# A fitted model's guesses for possibly hypothetical materials (not calculations)

We ran ML-DFT-r2SCAN on La4Mg2Sc4Ag (C2/m) (remark: probably metallic, and in good metals electrons carry most of the heat) and found that its minimal lattice thermal conductivity (k_min) is 0.467 W/m-K.
When a vanadium interstitial in Sr3V2H2O5 (Immm, orthorhombic) (defect formation energy minimized over growth conditions) is calculated with ML-r2SCAN+rVV10 with HSE06 band edges (remark: further charges may be stable), the formation energy in the 0 charge state with the Fermi level at the valence band maximum is 4.78 eV.
We ran ML-r2SCAN+U on MgCo6Hg2BO14 (R-3, rhombohedral) and found that its fractional change in magnetic moment per fractional change in volume is 0.93.
When Rb2GeTeO6 (R3) is calculated with ML-r2SCAN shifted to the HSE06 gap, the E_onset (direct absorption, α = 1/μm) is 5.14 eV.